Estimated by a model fitted to DFT

Pm-3m CoGa(110)/Fm-3m SnTe(110) interface
functional: ML-predicted r²SCAN+rVV10
remark: this method failed a lab check: work of separation
interfacial work of separation: 0.99 J/m²

Fm-3m YH2(111)/P4_2/mnm CoF2(110) interface
functional: ML-predicted r²SCAN+rVV10
remark: this method failed a lab check: work of separation
interfacial work of separation: 1.27 J/m²

P2/c ZnWO4(010)/F-43m AlSb(110) interface
functional: ML-predicted r²SCAN+rVV10
interfacial work of separation: 0.31 J/m²

P6_3/mmc Pm(0001)/Fm-3m LaMg3(100) interface
functional: ML-predicted r²SCAN+rVV10
interfacial work of separation: 1.84 J/m²

Mo2C(111)–Ga(010) interface
functional: ML-predicted r²SCAN+rVV10
remark: this method has passed no lab check, and failed one on pairs that react
interfacial work of separation: 3.05 J/m²

Pnnm CuSe2(101) on P21/c Co2Al9(001)
functional: ML-predicted r²SCAN+rVV10
interfacial work of separation: 2.26 J/m²

R-3m Sb2Te3(0001)/F-43m BeSe(100) interface
functional: ML-predicted r²SCAN+rVV10
interfacial work of separation: 0.32 J/m²

Pm-3n Nb3Au(111)/P6_3/mmc MoTe2(0001) interface
functional: ML-predicted r²SCAN+rVV10
remark: this method failed a lab check: work of separation
interfacial work of separation: 1.41 J/m²

YB2(10−11)–Sc(0001) interface
functional: ML-predicted r²SCAN+rVV10
remark: this method has passed no lab check, and failed one on pairs that react
interfacial work of separation: 2.73 J/m²

Cc Cu2GeSe3(010)/Fm-3m Mg2Si(110) interface
functional: ML-predicted r²SCAN+rVV10
interfacial work of separation: 1.29 J/m²

Pm-3m NdCd(110)/P4mm BaTiO3(100) interface
functional: ML-predicted r²SCAN+rVV10
remark: this method failed a lab check: work of separation
interfacial work of separation: 2.43 J/m²

HfGeO4(001)–Co(0001) interface
functional: ML-predicted r²SCAN+rVV10
remark: this method failed a lab check: a work of adhesion's change between two substrates
interfacial work of separation: 1.23 J/m²